Learned estimates of DFT results for known or invented materials

Ba$_2$SrSbI$_3$ (P2$_1$/c, #14) by ML-r2SCAN+rVV10 -> estimated band gap 1.60 eV
Rb$_3$Na$_2$GaAu$_9$ (Amm2, #38) by ML-DFT (r2SCAN) -> estimated band gap 0.00 eV